Approximate values from a learned model for materials that may not exist:

Calculations on Cs₂SeBr₆ (P4/mnc) with ML-r²SCAN+rVV10 yield a hole effective mass mp* of 1.98 m0.

With ML-DFT (r2SCAN), we obtain for VCo₂Si₂ (P4/nmm) an estimated bandgap of 0.00 eV.

Calculations on the (0001) surface of AlGeS₃ (R3̄) with ML-DFT (r2SCAN) yield an ionization potential (IP) of 6.56 eV.

With ML-r²SCAN+rVV10 with HSE06 band edges, we obtain for ML PtS₂/NbC(100) (remark: this method failed a lab check) a φBn of 0.70 eV.